ordered Hf0.5Zr0.5GeO4 [I-4m2] by ML-HSE06 hybrid DFT → electronic permittivity 3.80
RhSi (100) [P213]/Y3Al5O12 (110) [Ia-3d] stack by ML-r²SCAN+rVV10 with HSE06 band edges (remark: this method failed a lab check) → electron barrier 2.37 eV
NaCaPO4 [I-4] by ML-r2SCAN meta-GGA → hole mass 9.8 m_e
NaAlSe2 [Pna21], neutral Se vacancy, Se-rich by ML-r²SCAN+rVV10 → formation energy 3.59 eV
SrGeO3/SrHfO3 on LaAl0.5Sc0.5O3(001) by an ML model of a dielectric-dependent hybrid + spin-orbit coupling (remark: this method failed a lab check) → electron barrier from the first layer into the second 3.54 eV
amorphous Ca0.8Nb0.2O1.11N0.12 on SiGe by ML-r²SCAN with hybrid band edges (remark: a learned potential made the glass; this method failed a lab check) → electron barrier 1.46 eV
Mo-terminated rhombohedral MoB2-structured MoB2 (0001) covered by Fe (110) by ML-r²SCAN+rVV10 (remark: this method failed a lab check) → work of separation 5.13 J/m²
K2ZrHg3Pb6 intermetallic [P4/mmm], (001) surface by ML-r2SCAN meta-GGA → surface energy 0.28 J/m2
Li3PO4 [Pmn21], Br on O's site, in the growth that favours it most by ML-r²SCAN with HSE06 band edges (remark: further charges may be stable) → formation energy with Fermi level in mid gap 2.65 eV
CaMg2CuPb2O2F6 [R3] by ML-r2SCAN meta-GGA → hole mass 13.6 m_e
InAs/In0.3125Al0.25Ga0.4375As0.3125Sb0.6875 heterostructure, strained to InP (001) by ML-HSE06 + spin-orbit coupling (remark: this method failed a lab check) → electron barrier from the first layer into the second 0.90 eV
ZrGe [I41md], (100) surface by ML-r2SCAN meta-GGA → work function 3.84 eV
cerium copper zirconium oxide Ce5Cu2Zr2O16 [Fddd] by ML-r²SCAN+U → shear modulus 72 GPa
zirconium titanium carbide ZrTi2C [Cmmm], Ti and Zr on each other's sites, charge: 0 by ML-r2SCAN meta-GGA → energy to exchange two nearby atoms 0.35 eV
amorphous Ag25Ga75 by ML-r²SCAN+rVV10 (remark: a learned potential made the glass) → density 6.78 g/cm³
samarium vanadium oxide Sm3VO7 [P21/c] by ML-r2SCAN meta-GGA → formation energy -3.46 eV/atom